Surrogate-model predictions

[ML-estimated r2SCAN] tetragonal zirconia in P4_2/nmc, No. 137, Sb_i diffusion, q = +3: migration barrier = 2.07 eV
[surrogate HSE06] HfO2 in Pca21, Lu on Hf's site next to Ti on Hf's site: binding energy Eb (EF = Ev + Eg/2, positive = bound) = 0.12 eV
[surrogate HSE06] β-Ga2O3 in C2/m, Be on Ga's site next to Se on O's site: binding energy Eb (EF = Ev + Eg/2, positive = bound) = 0.49 eV
[estimated HSE06] C in Fd-3m, Si on C's site next to interstitial Cu: binding energy Eb (neutral defects, positive = bound) = 0.18 eV
[ML-HSE06] IGZO in P2/m, No. 10, substitutional sodium on the gallium site adjacent to the hydrogen interstitial, an ordered alloy: binding energy Eb (Na_Ga^{2-} + H_i^{+} ⇌ (Na_Ga–H_i)^{-}, positive = bound) = 1.34 eV
[ML-predicted r2SCAN] zincblende zinc sulfide in F-43m, No. 216, La_i diffusion, q = +3: migration barrier = 1.47 eV
[estimated HSE06] zinc-blende SiGe in F-43m, F on Si's site next to S on Ge's site, an ordered alloy (remark: shallow levels aren't counted): (+/0) level relative to the valence band maximum = 0.81 eV
[estimated HSE06] gallium nitride, substitutional yttrium on the gallium site adjacent to the fluorine interstitial: binding energy Eb (Y_Ga^{0} + F_i^{+} ⇌ (Y_Ga–F_i)^{+}, positive = bound) = 0.55 eV
[surrogate HSE06] aluminum nitride, Ag_i diffusion, q = 0: migration barrier = 0.68 eV
[estimated HSE06] CaF2 in Fm-3m, O on F's site next to Ti on Ca's site: binding energy Eb (EF = Ev + Eg/2, positive = bound) = 2.01 eV
[ML-HSE06] beta-silicon carbide, substitutional beryllium on the silicon site adjacent to substitutional scandium on the carbon site: binding energy Eb (neutral defects, positive = bound) = 3.87 eV
[ML-predicted HSE06] cubic boron arsenide, substitutional nitrogen on the arsenic site adjacent to the copper interstitial: binding energy Eb (N_As^{0} + Cu_i^{+} ⇌ (N_As–Cu_i)^{+}, positive = bound) = 0.47 eV